Task: estimate the ML-r2SCAN meta-GGA result for a neutral iron monovacancy (V_Fe) in ZnFeGaO4 (Imma) (Fe-rich growth conditions).
Answer: E_f 7.3 eV

Q: What does ML-r2SCAN meta-GGA give for a neutral nickel monovacancy (V_Ni) in LaNiGa2Ge (Pmc21) (Ni-rich growth conditions)?
A: The E_f is 1.3 eV.

Q: What does ML-r2SCAN meta-GGA give for a neutral nitrogen monovacancy (V_N) in AcAl2N3 (Cmc21) (N-rich growth conditions)?
A: The E_f is 4.5 eV.

Task: estimate the ML-r2SCAN meta-GGA result for a neutral Si vacancy in Mg2SiC3 (P63/mmc) (Si-rich).
Answer: E_f 2.6 eV

Q: What does ML-r2SCAN meta-GGA give for a neutral magnesium monovacancy (v_Mg) in MgV2Al20 (Fd-3m) (Mg-rich growth conditions)?
A: The E_f is 0.6 eV.

Q: What does ML-DFT (PBEsol) give for a neutral O vacancy in Y2Ge2O7 (Fd-3m) (O-rich)?
A: The E_f is 5.3 eV.

Q: What does ML-r2SCAN meta-GGA give for a neutral tantalum monovacancy (v_Ta) in Ti3VTa3 (Pbcn) (Ta-rich growth conditions)?
A: The E_f is 2.8 eV.

Q: What does ML-r2SCAN meta-GGA give for a neutral nitrogen monovacancy (V_N) in Sr2MgN2 (I4/m) (N-rich growth conditions)?
A: The E_f is 2.1 eV.

Q: What does ML-r2SCAN meta-GGA give for a neutral O vacancy in Hf2Zr5Ti2O9 (P31m) (O-rich)?
A: The E_f is 5.5 eV.

Q: What does ML-r2SCAN meta-GGA give for a neutral Rh vacancy in WRhPt (Pbam) (Rh-rich)?
A: The E_f is 2.5 eV.

Q: What does ML-r2SCAN meta-GGA give for a neutral selenium monovacancy (V_Se) in FrMo6Se8 (R-3) (Se-rich growth conditions)?
A: The E_f is 2.7 eV.

Q: What does ML-r2SCAN meta-GGA give for a neutral Sc vacancy in ScPtSb (F-43m) (Sc-rich)?
A: The E_f is 3.7 eV.

Task: estimate the ML-r2SCAN+rVV10 result for a neutral nitrogen monovacancy (V_N) in Nb4P3N (Imm2) (N-rich growth conditions).
Answer: E_f 3.1 eV

Task: estimate the ML-r2SCAN meta-GGA result for a neutral O vacancy in Ba3HfRu2O9 (P63/mmc) (O-rich).
Answer: E_f 4.0 eV

Task: estimate the ML-r2SCAN meta-GGA result for a neutral arsenic monovacancy (V_As) in SrAs2O6 (P-31m) (As-rich growth conditions).
Answer: E_f 11.0 eV

Task: estimate the ML-r2SCAN+U result for a neutral calcium monovacancy (V_Ca) in Ca3InScO6 (R-3c) (Ca-rich growth conditions).
Answer: E_f 9.0 eV

Task: estimate the ML-r2SCAN meta-GGA result for a neutral N vacancy in Sr3WN3 (R-3) (N-rich).
Answer: E_f 3.3 eV

Task: estimate the ML-r2SCAN meta-GGA result for a neutral O vacancy in SrCa2Rh3O8 (R3m) (O-rich).
Answer: E_f 2.8 eV

Task: estimate the ML-r2SCAN meta-GGA result for a neutral oxygen monovacancy (V_O) in KNaTeO3 (P31m) (O-rich growth conditions).
Answer: E_f 3.1 eV

Task: estimate the ML-r2SCAN+rVV10 result for a neutral Sc vacancy in K4Sc3US8 (R-3m) (Sc-rich).
Answer: E_f 4.5 eV

Task: estimate the ML-r2SCAN+U result for a neutral O vacancy in LiInAs2O7 (C2) (O-rich).
Answer: E_f 2.3 eV

Task: estimate the ML-r2SCAN meta-GGA result for a neutral O vacancy in V2WO8 (Cmm2) (O-rich).
Answer: E_f 1.3 eV

Q: What does ML-r2SCAN+U give for a neutral iron monovacancy (V_Fe) in Sr2FeNbO6 (P4/mmm) (Fe-rich growth conditions)?
A: The E_f is 6.7 eV.

Q: What does ML-r2SCAN meta-GGA give for a neutral boron monovacancy (v_B) in V2B (Fddd) (B-rich growth conditions)?
A: The E_f is 3.2 eV.